Learned estimates of DFT results for real and hypothetical materials (not simulated directly).

ML-r2SCAN, quasi-harmonic to first order predicts that Ga9Al3Ta2 in P-3m1 has an average linear CTE at room temperature (r2SCAN) of 15.0 ×10⁻⁶ K⁻¹.
ML-r²SCAN gives the (010) surface of Ta2VC3 (tantalum vanadium carbide) in No. 71 a surface energy γ of 1.61 J m⁻².
ML-r²SCAN predicts that K3Al2(AsO4)3 in No. 21 has a hole eff. mass of 8.7 m₀.
ML-r2SCAN+rVV10 predicts that a neutral As vacancy in SrCaAg2As2 in C2/m (As-rich) has a formation enthalpy of 2.61 eV.
ML-r²SCAN predicts that a largely disordered La gate electrode on Al2O3 (remark: a learned potential made the glass; this method failed a lab check) has an effective gate work function φ_m,eff of 3.36 eV.
ML-r²SCAN predicts that the (10-10) surface of Nd2AgO in P63/mmc has a WF of 2.84 eV.
an ML model of a dielectric-dependent hybrid + spin-orbit coupling predicts that a Ba0.5Pb0.5SnO3/BaSn0.25Ti0.75O3 heterostructure, pseudomorphic on Ca0.5Pb0.5HfO3(001) (remark: this method failed a lab check) has a conduction band offset E_c(BaSn0.25Ti0.75O3) − E_c(Ba0.5Pb0.5SnO3) of 0.28 eV.
ML-r²SCAN predicts that the (001) surface of Mn2ReO4 (manganese rhenium oxide) in No. 85 has an E_vac − E_VBM of 4.42 eV.